# Surrogate-model predictions (not simulated directly)

According to ML-r²SCAN with spin–orbit coupling, Tl3LiRb2Cl6 [No. 12] has a conduction-band spin splitting Δ_c of 0.0 meV.
According to ML-r²SCAN with spin–orbit coupling, LaCa3I2N2 [No. 1] has a conduction-band spin splitting Δ_c of 0.5 meV.
At the ML-r²SCAN with spin–orbit coupling level, In3O5 [No. 63] shows a conduction-band spin splitting Δ_c of 0.0 meV.
According to ML-r²SCAN with spin–orbit coupling, PbAg9Ga7Br7Cl25 [No. 2] has a conduction-band spin splitting Δ_c of 0.0 meV.
According to ML-r²SCAN with spin–orbit coupling, Rh5Ni3Mg2I5O30 [No. 12] has a conduction-band spin splitting Δ_c of 0.0 meV.
At the ML-r²SCAN with spin–orbit coupling level, CdLaIO6 [No. 131] shows a conduction-band spin splitting Δ_c of 0.0 meV.
According to ML-r²SCAN with spin–orbit coupling, K2SrS2O6 [No. 166] has a conduction-band spin splitting Δ_c of 0.0 meV.
At the ML-r²SCAN with spin–orbit coupling level, Cs3Ca2GeBr9 [P-3m1] shows a conduction-band spin splitting Δ_c of 0.0 meV.
According to ML-r²SCAN with spin–orbit coupling, ordered In1.5Al0.5F3 [No. 225] has a conduction-band spin splitting Δ_c of 0.0 meV.
At the ML-r²SCAN with spin–orbit coupling level, TiBa3O5 [No. 140] shows a conduction-band spin splitting Δ_c of 0.0 meV.
According to ML-r²SCAN with spin–orbit coupling, Au4Cu3ZnF20 [No. 2] has a conduction-band spin splitting Δ_c of 0.0 meV.
According to ML-r²SCAN with spin–orbit coupling, C28H26N4As4 [P-1] has a conduction-band spin splitting Δ_c of 0.0 meV.
At the ML-r²SCAN with spin–orbit coupling level, Pa2Rb2As3PO16 [No. 9] shows a conduction-band spin splitting Δ_c of 16.8 meV.
At the ML-r²SCAN with spin–orbit coupling level, ZnHfBPN2 [No. 166] shows a conduction-band spin splitting Δ_c of 0.0 meV.
According to ML-r²SCAN with spin–orbit coupling, TaLa3S7 [No. 20] has a conduction-band spin splitting Δ_c of 1.5 meV.
According to ML-r²SCAN with spin–orbit coupling, Sr2RaO3 [No. 164] has a conduction-band spin splitting Δ_c of 0.0 meV.
At the ML-r²SCAN with spin–orbit coupling level, FrClO4 [No. 216] shows a conduction-band spin splitting Δ_c of 0.0 meV.
At the ML-r²SCAN with spin–orbit coupling level, K2Ga2Te3 [C2/m] shows a conduction-band spin splitting Δ_c of 0.0 meV.
At the ML-r²SCAN with spin–orbit coupling level, Be6SiO8 [No. 62] shows a conduction-band spin splitting Δ_c of 0.0 meV.
According to ML-r²SCAN with spin–orbit coupling, RbAlAu2Se2 [P1] has a conduction-band spin splitting Δ_c of 16.9 meV.
According to ML-r²SCAN with spin–orbit coupling, Mn8H13Br2NO4 [P21] has a conduction-band spin splitting Δ_c of 0.2 meV.
According to ML-r²SCAN with spin–orbit coupling, RaNbO2(AsO4) [P21/c] has a conduction-band spin splitting Δ_c of 0.0 meV.
At the ML-r²SCAN with spin–orbit coupling level, C8H8N2O4Se2 [No. 14] shows a conduction-band spin splitting Δ_c of 0.0 meV.
At the ML-r²SCAN with spin–orbit coupling level, HfKSbO4 [No. 11] shows a conduction-band spin splitting Δ_c of 0.0 meV.